Surrogate-model predictions

| Formula | Functional | Remark | Interfacial work of separation [J m-2] |
|---|---|---|---|
| orthorhombic Nb₂B₃(010)/cubic Cu(110) interface | surrogate r²SCAN+rVV10 | - | 3.57 |
| orthorhombic NiGe(001)/cubic HfIr₃(100) interface | surrogate r²SCAN+rVV10 | - | 4.12 |
| hexagonal MoP(101̄1)/trigonal Ag₂BaS₂(101̄1) interface | surrogate r²SCAN+rVV10 | this method failed a lab check: work of separation | 1.49 |
| cubic Na₂Se(110)/triclinic Te₃SeO₈(001) interface | surrogate r²SCAN+rVV10 | - | 0.43 |
| cubic Cu₂O(110)/tetragonal GeO₂(100) interface | surrogate r²SCAN+rVV10 | - | 0.96 |
| cubic PrB₆(111)/rhombohedral Ni₃Se₂(101̄1) interface | surrogate r²SCAN+rVV10 | - | 1.21 |
| tetragonal Ca₄Bi₂O(001)/rhombohedral NaTlO₂(101̄4) interface | surrogate r²SCAN+rVV10 | - | 1.07 |
| Fm-3m YN(100) on Pnma Sr3GeO(100) | surrogate r²SCAN+rVV10 | - | 0.56 |
| tetragonal CsAuCl₃(112)/cubic BaZrO₃(110) interface | surrogate r²SCAN+rVV10 | - | 0.68 |
| TaN(101̄0) [P6̄2m]/tetragonal HfSiS(001) interface | surrogate r²SCAN+rVV10 | - | 1.84 |
| cubic SrTiO₃(100)/cubic Ba₂MgWO₆(100) interface | surrogate r²SCAN+rVV10 | - | 2.96 |
| Fm-3m NaI(110) on F-43m InAs(110) | surrogate r²SCAN+rVV10 | - | 0.55 |